The ML-estimated fundamental gap of Ba3Tm2(PS4)4 is 2.96 eV.

The ML-estimated fundamental gap of Ag3DyGa4Hg10Te19 is 1.14 eV.

The ML-estimated Debye temperature of Ba3Ce3Cr2S12 is 213 K.

The ML-estimated volume per atom of Cs2F4Pd is 24.2 Å³ per atom.

The ML-estimated volume per atom of LiTe is 23.0 Å³ per atom.

The ML-estimated modulus of compression of Pd0.03Ni0.97 is 178 GPa.

The ML-estimated photoelectric work function of Rh2As is 4.9 eV.

The ML-estimated Debye temperature of Pd3Bi0.5Sb0.5 (Pmma) is 280 K.

The ML-estimated shear modulus of Ni2.736Be0.304In0.88Ta0.08 is 64 GPa.

The ML-estimated modulus of compression of SrCuS2 is 74 GPa.

The ML-estimated fundamental gap of CdBi0.94Ga0.06FO2 is 2.83 eV.

The ML-estimated volume per atom of SrPI5O16 is 15.86 Å³ per atom.